| compound | space group | system | functional | remark | ε(-1/0) − E$_{v}$ [eV] |
|---|---|---|---|---|---|
| strontium fluoride chloride | P4/nmm | S$_{\mathrm{F}}$ center | ML-HSE | further charges may be stable | 3.2 |
| half-Heusler TbPtSb | - | W$_{\mathrm{Sb}}$ center | ML-HSE | further charges may be stable; 4f levels left out | 0.3 |
| Be4Te3Se | P-4m2 | Li on Be's site | ML-DD-RSH-CAM | further charges may be stable | 0.1 |
| silicon(IV) sulfide | I$\bar{4}$2d | Pt$_{\mathrm{Si}}$ center | ML-r²SCAN with HSE06 band edges | further charges may be stable | 2.0 |
| barium metaantimonate | P$\bar{3}$1m | K$_{\mathrm{Ba}}$ center | ML-DD-RSH-CAM | further charges may be stable | 2.4 |
| Ca3Al2Si3O12 | Ia-3d | Sr on Al's site | ML-HSE | further charges may be stable | 1.2 |
| Sr$_{6}$SeS$_{5}$ | C2/m | Br$_{\mathrm{Se}}$ center | ML-r²SCAN+rVV10 with HSE06 band edges | further charges may be stable | 3.7 |
| strontium magnesium germanide (SrMgGe) | Pnma | Zr$_{\mathrm{Mg}}$ center | ML-r²SCAN with HSE06 band edges | further charges may be stable | 0.5 |